formula	space group	functional	Drude plasma frequency [eV]
tetragonal Ni1 Pd5	P4/mmm, tetragonal	ML-r2SCAN meta-GGA	6.28
orthorhombic Al2 Co2 Gd5 Ni4	Pca2₁, orthorhombic	ML-r2SCAN meta-GGA	2.15
monoclinic Ga2 K6 Pt1	C2/m, monoclinic	ML-r2SCAN meta-GGA	2.39
tetragonal Mo4 Sc3	I4/mmm, tetragonal	ML-r2SCAN meta-GGA	3.64